# Learned estimates of DFT results for possibly hypothetical materials

With ML-r2SCAN, quasi-harmonic to first order, we obtain for CaCuSnSe2O2 (P-1) a mean linear thermal expansion coefficient at 300 K from r2SCAN of 13.7 ppm/K.
Calculations on Ag₂In₃PuS₃Br₁₁ (Pmc2₁, No. 26) with ML-r2SCAN+rVV10, quasi-harmonic to first order yield a mean linear thermal expansion coefficient at 300 K from r2SCAN of 21.4 ppm/K.
Calculations on GaLa₃N (Pm-3m, No. 221) with ML-r2SCAN, quasi-harmonic to first order yield a mean linear thermal expansion coefficient at 300 K from r2SCAN of 8.6 ppm/K.
Calculations on Si₂CN₄ (P-3m1, No. 164) with ML-DFT-r2SCAN yield a direction-averaged coefficient of linear thermal expansion (CLTE) at 300 K of 3.2 ppm/K.
With ML-r2SCAN, quasi-harmonic to first order, we obtain for In₃VTi₃S₁₀ (P3m1, No. 156) a mean linear thermal expansion coefficient at 300 K from r2SCAN of 16.1 ppm/K.
With ML-r2SCAN+rVV10, quasi-harmonic to first order, we obtain for Li8Cd2PN3 (P2) a mean linear thermal expansion coefficient at 300 K from r2SCAN of 20.6 ppm/K.
Calculations on V2WMoC3 (Cm) with ML-r2SCAN, quasi-harmonic to first order yield a mean linear thermal expansion coefficient at 300 K from r2SCAN of 5.5 ppm/K.
Calculations on Sn₂SrO₃ (Cmc2₁, No. 36) with ML-r2SCAN, quasi-harmonic to first order yield a mean linear thermal expansion coefficient at 300 K from r2SCAN of 12.7 ppm/K.